Machine-learning estimates, not calculations

quartz (silica) (No. 154), (Re_Si + V_Si) complex
functional: ML-HSE06
remark: shallow levels aren't counted
(+1/0) defect level above the top of the valence band: 2.4 eV

zinc-blende CdTe (F-43m), Na on Cd's site next to Sn on Cd's site
functional: ML-predicted HSE06
remark: shallow levels aren't counted
(+1/-1) defect level above the top of the valence band: 1.18 eV

anatase titanium dioxide, vacancy-mediated Ni diffusion on the Ti sublattice, q = -2
functional: estimated r2SCAN
migration barrier: 2.23 eV

Y2O3 (Ia-3), N migration by the interstitial mechanism, bixbyite, charge +3
functional: ML-predicted r2SCAN
migration barrier: 0.99 eV

HfZrO4 (Pc), Y on Zr's site next to interstitial O, an ordered alloy
functional: ML-estimated HSE06
E_b (energy cost of separating the pair) for E_F at midgap: 0.11 eV

h-boron nitride, (Mg_B + Sr_B) complex
functional: estimated HSE06
remark: shallow levels aren't counted
(0/-1) defect level below the bottom of the conduction band: 2.95 eV

4H-SiC (P63mc), Pd on C's site next to interstitial N
functional: ML-predicted HSE06
E_b (energy cost of separating the pair) for E_F at the CBM: 0.32 eV

wurtzite gallium nitride (No. 186), (In_Ga + Na_i) complex
functional: estimated HSE06
E_b (energy cost of separating the pair) for (In_Ga–Na_i)⁺¹ from In_Ga⁰ + Na_i⁺¹: 0.07 eV